A fitted model's guesses for known or invented materials (not first-principles results):

La2GaAu (Cmcm, no. 63) was studied in ML-r2SCAN+rVV10, where its lowest unscreened intraband plasma energy over electric-field directions equals 2.02 eV.
Within ML-r²SCAN, La2IrS2 (Ibam, no. 72) is found to have a lowest unscreened intraband plasma energy over electric-field directions of 1.29 eV.
Within ML-r²SCAN, Cu2SiPt6Pb4 (Pbam) is found to have a lowest unscreened intraband plasma energy over electric-field directions of 3.02 eV.
Within ML-r²SCAN, Ti8CrCo2 (C2/m) is found to have a lowest unscreened intraband plasma energy over electric-field directions of 1.74 eV.
Within ML-r²SCAN, SmAuSn2 (Pnma) is found to have a lowest unscreened intraband plasma energy over electric-field directions of 2.01 eV.
Within ML-r²SCAN, Mg3Ti2TaZn6 (C2/m) is found to have a lowest unscreened intraband plasma energy over electric-field directions of 2.49 eV.
Within ML-r²SCAN, Y2PtNi3 (R-3m) is found to have a lowest unscreened intraband plasma energy over electric-field directions of 3.00 eV.
Within ML-r²SCAN, Ti4AlN2Bi (P-6m2) is found to have a lowest unscreened intraband plasma energy over electric-field directions of 2.40 eV.
Ca2Ag5Mg3 (Ibam) was studied in ML-r²SCAN, where its lowest unscreened intraband plasma energy over electric-field directions equals 4.48 eV.
ScMgCo4 (Immm, no. 71) was studied in ML-r²SCAN, where its lowest unscreened intraband plasma energy over electric-field directions equals 4.30 eV.
Ca2YAg3O6 (P4/mmm, no. 123) was studied in ML-r²SCAN, where its lowest unscreened intraband plasma energy over electric-field directions equals 0.62 eV.
Within ML-r²SCAN, TaIn2 (P6_422, no. 181) is found to have a lowest unscreened intraband plasma energy over electric-field directions of 2.92 eV.
Within ML-r²SCAN, YTa4S8 (P6_3/mmc, no. 194) is found to have a lowest unscreened intraband plasma energy over electric-field directions of 0.86 eV.
Y3MgCo8 (R3m) was studied in ML-r²SCAN, where its lowest unscreened intraband plasma energy over electric-field directions equals 2.81 eV.
Ca2Y6In3Cu4 (Pnma, no. 62) was studied in ML-r²SCAN, where its lowest unscreened intraband plasma energy over electric-field directions equals 1.33 eV.
Ta55In3Ga2 (P6_3mc, no. 186) was studied in ML-r²SCAN, where its lowest unscreened intraband plasma energy over electric-field directions equals 1.97 eV.
VRh6Pt (P4/mmm) was studied in ML-r²SCAN, where its lowest unscreened intraband plasma energy over electric-field directions equals 5.47 eV.
MgFe3Ir4 (Pmmm, no. 47) was studied in ML-r²SCAN, where its lowest unscreened intraband plasma energy over electric-field directions equals 3.12 eV.
ScIn12 (I4/mmm, no. 139) was studied in ML-r²SCAN, where its lowest unscreened intraband plasma energy over electric-field directions equals 5.29 eV.
Within ML-r²SCAN, BaTi15Ga13Co3C9 (Pmmm, no. 47) is found to have a lowest unscreened intraband plasma energy over electric-field directions of 0.96 eV.
Ba2InGa4Si3 (P-4m2) was studied in ML-r²SCAN, where its lowest unscreened intraband plasma energy over electric-field directions equals 1.34 eV.
Fe3Cr3Si2 (R3m) was studied in ML-r²SCAN, where its lowest unscreened intraband plasma energy over electric-field directions equals 1.89 eV.
Within ML-r²SCAN, PrPd2Si (P3m1, no. 156) is found to have a lowest unscreened intraband plasma energy over electric-field directions of 2.84 eV.
Y3Ge4B2 (I-43m, no. 217) was studied in ML-r²SCAN, where its lowest unscreened intraband plasma energy over electric-field directions equals 2.98 eV.